Task: estimate the ML-r²SCAN+rVV10 with HSE06 band edges result for a CsCl-type ErMg(100) contact to orthorhombic Sb$_{2}$Se$_{3}$(100) (remark: this method failed a lab check; 4f levels left out).
Answer: electron barrier 0.48 eV

Q: What does ML-r²SCAN+rVV10 with HSE06 band edges give for P6322 Ni3N(10-11) on I4/mmm Ca4Sb2O(001) (remark: this method failed a lab check)?
A: The electron barrier is 0.66 eV.